PbS6Cl3 in R-3c
functional: ML-r2SCAN shifted to the HSE06 gap with spin–orbit coupling
real refractive index (589 nm): 2.49

PdSi3As2 in P1
functional: ML-r2SCAN meta-GGA
F_vib including zero-point energy at 50 K: 46.4 meV/atom

Na2CoGe3O8 in C2/m
functional: ML-r2SCAN+U
mean-field critical temperature: 10.5 K

Pd(001)/Co-terminated FeSi-type CoSi(111) interface
functional: ML-r2SCAN+rVV10
remark: this method failed a lab check
work of adhesion (capped at twice the metal surface energy): 3.91 J m-2

Y2Bi in P4/mmm
functional: ML-r2SCAN+rVV10
reflectivity for light of wavelength 650 nm: 37.2 %

NaCl-type PaAs(100)/cubic TaC(100) junction
functional: ML-r2SCAN+rVV10
shortest interatomic distance across the interface: 2.51 Å

Bi(0001)/C-terminated ζ-Fe2N-type W2C(110) interface
functional: ML-r2SCAN+rVV10
remark: this method failed a lab check
work of adhesion (capped at twice the metal surface energy): 0.63 J m-2

SrSnF6 in Fm-3m, (110) surface
functional: ML-r2SCAN meta-GGA
energy of occupied surface states above the valence band maximum: 1.81 eV